{"compound": "Ti2CoRhSb2(110) surface", "space_group": "Pm", "system": "from the bulk band edges", "method": "ML-DFT-HSE06", "ionisation energy [eV]": 4.6}
{"compound": "film of largely disordered Tl3Ni on a-Al2O3", "method": "ML-DFT-r2SCAN", "remark": "a learned potential made the glass", "W_sep (unrelaxed) [J/m2]": 0.4}